In place of calculations or measurements, all entries below give a machine-learned model's estimate of what the named method would yield. Some random noise has been added.

Applied to a defect pair of hafnium at a substitutional site and fluorine at a substitutional site (Hf_Si–F_Si) in Si, ML-DFT-HSE06 gives the pair binding energy (energy released on pairing) for neutral defects as 2.9 eV.
For an interstitial W atom bound to a vacancy with one S on neighbouring lattice sites in diamond cubic silicon, the interstitial binding energy (relative to the existing neutral cluster and a distant neutral interstitial, positive if bound) at the ML-DFT-HSE06 level of theory is 2.42 eV.
The table lists the ML-DFT-HSE06 trap binding energy (last interstitial only, all species neutral, positive if trapped) for the Zr interstitial attached to a complex of one vacancy and one Se on adjoining lattice sites in silicon-I as 2.85 eV.
This section concerns a complex of one vacancy and one S and two Be on adjoining lattice sites in diamond-cubic germanium (remark: all defects neutral), whose cumulative binding energy in ML-DFT-HSE06 is 3.5 eV.
Turning to interstitial Hf trapped by a vacancy whose nearest neighbours include three Se in Ge (germanium), the ML-DFT-HSE06 neutral-interstitial binding energy amounts to about 2.5 eV.
Evaluating the E$_{bind}$ (neutral defects, positive if bound) for the Ba$_{\mathrm{Ge}}$-Au$_{\mathrm{Ge}}$ complex in zinc blende SiGe (an ordered alloy) with ML-DFT-HSE06 gives 1.0 eV.
ML-DFT-HSE06 | Li on Ge's site next to interstitial Cu in diamond-cubic Ge (Fd-3m) | binding energy for neutral pair from neutral constituents (energy cost of separating the pair) | about 1.9 eV
In ML-DFT-HSE06, the pair binding energy (neutral pair from neutral constituents, positive if bound) associated with substitutional Al on the Ge site next to substitutional Na on the Si site in zinc-blende Si0.5Ge0.5 (ordered alloy) is 1.28 eV.
Note that the ML-DFT-HSE06 binding energy (positive if they attract) (between neutral defects) for a copper–hydrogen defect pair (Cu(Ge)–H(i)) in zincblende GeSi (F-43m, #216, an ordered alloy) is 1.6 eV.
